* Sr2AlVO6 (Fm-3m, cubic): ML-r²SCAN+rVV10 predicted E_gap 1.53 eV
* AlSnTaO6 (P21212): ML-r²SCAN+rVV10 predicted E_gap 3.72 eV
* Ni3Pd2CdGa4Pb (P4/nmm, tetragonal): ML-r²SCAN predicted E_gap 0.00 eV
* Cs7TiBi3S9 (P4_2/mcm, tetragonal): ML-r²SCAN+rVV10 predicted E_gap 1.10 eV
* Y2Ni5O8 (Immm): ML-r²SCAN predicted E_gap 1.44 eV
* AuIn3Sn2O8 (R3m, rhombohedral): ML-r²SCAN predicted E_gap 0.06 eV
* Ga8Co7Sb2Rh (C2/m, monoclinic): ML-r²SCAN predicted E_gap 0.00 eV
* InZr2TiN5 (P2_1, monoclinic): ML-rev-vdW-DF2 predicted E_gap 0.91 eV
* Cu3TaTe3S (R3m, rhombohedral): ML-r²SCAN+rVV10 predicted E_gap 1.24 eV
* monoclinic Ce3Al: ML-r²SCAN predicted E_gap 0.00 eV
* SnTm8Se (Imm2, orthorhombic): ML-r²SCAN+rVV10 (remark: 4f levels left out) predicted E_gap 0.00 eV
* C14H12Cl2O (P-1): ML-r²SCAN+rVV10 predicted E_gap 3.11 eV
* V3Ru2N (P4_132, cubic): ML-r²SCAN+rVV10 predicted E_gap 0.00 eV
* Co3Pt2Cu3 (P4mm, tetragonal): ML-r²SCAN predicted E_gap 0.00 eV
* Y6SiS4 (Cmcm): ML-r²SCAN predicted E_gap 0.00 eV
* ScCuAu2 (Fm-3m): ML-r²SCAN predicted E_gap 0.00 eV